ML estimates for possibly hypothetical materials (not simulated directly):

With ML-DFT-r2SCAN, we obtain for Cu₂ZrZn(111) (space group Fm3̄m) a surface energy of 1.9 J m-2.

Calculations on B2 RbF(210) with ML-DFT-r2SCAN yield a surface energy of 0.3 J m-2.